Machine-learning estimates for possibly hypothetical materials:

Q: What does ML-G0W0 with spin-orbit coupling give for USr₃O₆ (space group #14)?
A: The estimated VBM–CBM gap is 4.83 eV.

Task: estimate the ML-r²SCAN and r²SCAN+rVV10 result for K2S (space group Fm-3m).
Answer: static dielectric constant 5.34

Q: What does ML-r²SCAN+rVV10 give for melt-quenched amorphous hafnium-germanium-selenium (17 at.% Hf, 68 at.% Ge and 15 at.% Se) (remark: a learned potential made the glass)?
A: The E is 77 GPa.

Task: estimate the ML-r2SCAN result for a neutral vacancy on the Fe sublattice in Ir₂NiFe (space group #123) (Fe-rich growth conditions).
Answer: E_form 2.38 eV

Task: estimate the ML-r²SCAN+rVV10 with HSE06 band edges result for the Al₂SiO₅(001)–Tl(0001) interface.
Answer: electron injection barrier 3.14 eV

Q: What does ML-r²SCAN+rVV10 with HSE06 band edges give for a monoclinic Ga₂O₃(100)/cubic Ge(100) stack?
A: The valence-band offset (Ga₂O₃ minus Ge) is -3.76 eV.

Q: What does ML-r2SCAN give for largely disordered NRu on amorphous HfO2 (remark: a learned potential made the glass)?
A: The unrelaxed interfacial separation energy per unit area is 2.02 J/m2.

Q: What does ML-r2SCAN give for Ga₄Li₆S₉ (space group #1)?
A: The hole effective mass mp* is 1.47 m0.